* La$_x$Y$_{1-x}$ScO$_3$ (x = 0.5)/SrTi$_x$Ge$_{1-x}$O$_3$ (x = 0.25) interface on PrScO$_3$(001): an ML model of a dielectric-dependent hybrid + SOC (remark: this method failed a lab check) hole barrier from La$_{0.5}$Y$_{0.5}$ScO$_3$ into SrTi$_{0.25}$Ge$_{0.75}$O$_3$ -0.31 eV
* PbTiO$_3$/AgNbO$_3$ interface on SrTiO$_3$(001): an ML model of a dielectric-dependent hybrid + SOC (remark: this method failed a lab check) hole barrier from PbTiO$_3$ into AgNbO$_3$ 0.27 eV
* β-Al0.25In0.25Ga1.5O3/β-Al1.5In0.5O3 on β-AlGaO3(010): an ML model of a dielectric-dependent hybrid + SOC (remark: this method failed a lab check) hole barrier from β-Al$_{0.25}$In$_{0.25}$Ga$_{1.5}$O$_3$ into β-Al$_{1.5}$In$_{0.5}$O$_3$ 0.27 eV
* AgNbO3/YInO3 on BiAl0.75Lu0.25O3(001): an ML model of a dielectric-dependent hybrid + SOC (remark: this method failed a lab check) hole barrier from AgNbO$_3$ into YInO$_3$ 0.82 eV